Machine-learning estimates, not calculations

estimated HSE gives a Se–Sc defect pair (Se_C–Sc_Si) in 4H-silicon carbide (remark: shallow levels aren't counted) a transition level ε(0/1+) measured from the VBM of 2.96 eV.